Machine-learning estimates, not calculations

P4mm BaTiO3(100) on R-3m KTbS2(0001); ML-r2SCAN+rVV10; work of separation: 0.49 J/m²
tetragonal MnIr(101)/cubic MgAg(110) stack; ML-r2SCAN+rVV10; work of separation: 2.85 J/m²
tetragonal Nb3Si2(100)/orthorhombic AuSn4(110) stack; ML-r2SCAN+rVV10; work of separation: 2.82 J/m²
cubic Al(111)/monoclinic HfTe3(001) stack; ML-r2SCAN+rVV10; work of separation: 0.76 J/m²
cubic TmTl(110)/orthorhombic NiB(111) stack; ML-r2SCAN+rVV10; work of separation: 2.83 J/m²
tetragonal CoSn2(110)/cubic SrO(100) stack; ML-r2SCAN+rVV10 (remark: this method failed a lab check: work of separation); work of separation: 0.73 J/m²
hexagonal WB2(0001)/orthorhombic ScGe2(010) stack; ML-r2SCAN+rVV10; work of separation: 4.7 J/m²
orthorhombic PtGe2(110)/orthorhombic Sc2Te3(001) stack; ML-r2SCAN+rVV10 (remark: this method failed a lab check: work of separation); work of separation: 0.64 J/m²
cubic MgAu(110)/trigonal Ni2In3(10-10) stack; ML-r2SCAN+rVV10; work of separation: 2.11 J/m²
tetragonal W2B(001)/cubic Pd(100) stack; ML-r2SCAN+rVV10; work of separation: 5.89 J/m²
cubic GaSb(110)/orthorhombic CaB2O4(001) stack; ML-r2SCAN+rVV10; work of separation: 0.26 J/m²
interface between Rh(001) and SiC(110) (zinc blende type); ML-r2SCAN+rVV10 (remark: this method failed its lab check); work of separation: 4.21 J/m²